These calculated values have been blurred a little, so none is exact.

If approximate r²SCAN is used for Co migration by the vacancy mechanism in Rh (Fm-3m, fcc, on Rh's site, paired with a vacancy of Rh), the resulting migration barrier (in all three dimensions) is about 1.11 eV.
The migration barrier (along [0 0 1]) obtained with approximate HSE06 for interstitial vanadium diffusion in rutile germanium oxide (charge state +3, unpaired electrons: 2) is about 0.79 eV.
Based on approximate r²SCAN, the migration barrier (in all three dimensions) for N migration by the interstitial mechanism in ZrO2 (P42/nmc, tetragonal, charge -3) (remark: With this defect the whole of the smaller supercell can distort from the tetragonal structure, and fall in r2SCAN by 1.6 eV; The lowest form's or the saddle's largest moves, in the smaller cell and then in HSE06, add up to over 0.8 Å, so HSE06's value is less sure) is estimated at 1.41 eV.
This section concerns interstitial Hf diffusion in 4H-silicon carbide (charge state +4), whose migration barrier (within the (0 0 1) plane) in approximate HSE06 is about 2.37 eV.
The migration barrier (within the (0 0 1) plane) that approximate r²SCAN assigns to interstitial Ag diffusion in wurtzite beryllia (charge state 0, unpaired electrons: 1) is 1.56 eV.
Within the approximate r²SCAN approximation, the migration barrier (in all three dimensions) for interstitial O diffusion in zinc-blende gallium antimonide (charge state 0) takes the value about 0.74 eV.
Note on Ti-vacancy-assisted migration of Ti-site Sn in rock-salt titanium mononitride: migration barrier (in all three dimensions) with approximate r²SCAN is about 3.8 eV.
When interstitial Pt diffusion in zinc-blende gallium(III) phosphide (charge state 0) is treated with approximate r²SCAN, the migration barrier (in all three dimensions) is about 0.9 eV.
Approximate HSE06 puts the migration barrier (in all three dimensions) for interstitial vanadium diffusion in diamond-cubic germanium (charge state +1, unpaired electrons: 4) at about 0.65 eV.
Entry for C migration by the interstitial mechanism in SnO2 (P42/mnm, rutile, charge +4): approximate HSE06 migration barrier (along [0 0 1]) = 0.38 eV.
If you need the migration barrier (along [0 1 0]) for interstitial Pd diffusion in β-gallia (charge state +2), approximate HSE06 gives about 0.66 eV.
For reference, the approximate r²SCAN migration barrier (in all three dimensions) for Fe migration by the interstitial mechanism in ZnSe (F-43m, zinc-blende, charge +2, unpaired electrons: 4) is 0.18 eV.
The table lists the approximate HSE06 migration barrier (in all three dimensions) for O-vacancy-assisted migration of O-site N in bixbyite yttrium(III) oxide (charge state -1) (remark: At the highest saddle the closed shell isn't the lowest electronic state) as 3.1 eV.
Our approximate HSE06 estimate of the migration barrier (in all three dimensions) for interstitial N diffusion in zinc-blende ZnTe (charge state -1) (remark: The final single points moved r2SCAN's barrier by +0.13 eV, so it depends on the k-points, or on which electronic state a run finds) is about 0.89 eV.
Approximate HSE06 | Cl migration by the interstitial mechanism in MoS2 (P63/mmc, bulk 2H, charge +1) | migration barrier (within the (0 0 1) plane) | about 0.1 eV
Checked the approximate HSE06 migration barrier (in all three dimensions) for interstitial Ni diffusion in zinc-blende aluminum arsenide (charge state 0) and got 0.49 eV.
In the case of interstitial He diffusion in bulk 2H-tungsten diselenide (charge state 0), the migration barrier (within the (0 0 1) plane) from approximate r²SCAN is about 0.60 eV.
Based on approximate r²SCAN, the migration barrier (in all three dimensions) for H migration by the interstitial mechanism in Ti (P63/mmc, hcp) is estimated at 0.11 eV.
